Properties predicted by machine learning.

orthorhombic Sc4Sb3 (Cmmm) by ML-r2SCAN → ρ(300 K) 53 μΩ cm
amorphous Si49S51 by ML-r2SCAN+rVV10 (remark: a learned potential made the glass) → E 29.9 GPa
orthorhombic HfNi2P (Pnna), (1 0 0) surface plane by an ML model of the study of adsorption in HSE06 (starting from r2SCAN's structures) → E_ads(H) from HSE06 -0.98 eV
stack of two PdCl2 monolayers by ML-r2SCAN+rVV10 (remark: this method failed a lab check) → ideal work of separation 0.258 J m-2
Ag(111) on BiGaO3(010), lattice match 3 by ML-r2SCAN+rVV10 (remark: this method failed a lab check) → work of separation W_sep 0.42 J m-2
HfSiO4 with a largely disordered Y3Mo metal gate, with 2 interfacial O atoms per nm² by ML-r2SCAN (remark: a learned potential made the glass; this method failed a lab check) → Φ_m,eff 3.66 eV
Al2O3 with a crystalline HfZrC2 metal gate by ML-r2SCAN (remark: a learned potential made the glass) → W_sep (unrelaxed) 1.50 J m-2
bilayer CoNiSe4 by ML-r2SCAN+rVV10 (remark: this method failed a lab check) → ideal work of separation 0.686 J m-2
NdZn(100) contact on SrY2O4(100) by ML-r2SCAN+rVV10 with HSE06 band edges (remark: this method failed a lab check; 4f levels left out) → φ_Bn 1.26 eV
monoclinic Ag4P2S7 (C2/c), point defect H_S by ML-r2SCAN with HSE06 band edges (remark: further charges may be stable) → (+/0) thermodynamic transition level above the valence band edge 0.92 eV
Ca3Ti6Bi4Rh3O24 (Pc) by ML-HSE06 → estimated band gap E_g 0.90 eV
LaY3Ta4O16 (Pm-3n) by ML-r2SCAN+rVV10 → formation energy -3.48 eV per atom